ML-hybrid DFT (HSE06) gives rubidium germanium bromide (RbGeBr3) (Pnma, orthorhombic) an estimated band-gap energy of 2.88 eV.
ML-hybrid DFT (HSE06) predicts that the CaSi2O5 (201) surface (Pbam, orthorhombic) (from the bulk band edges) has an IP of 7.99 eV.
ML-r²SCAN+rVV10 predicts that the Ca4Au2BiSb (101) surface (P4/mmm, tetragonal) has an IP of 3.39 eV.
ML-r²SCAN and r²SCAN+rVV10 gives HgGe2S4 (I4/m, tetragonal) a low-frequency dielectric constant of 10.1.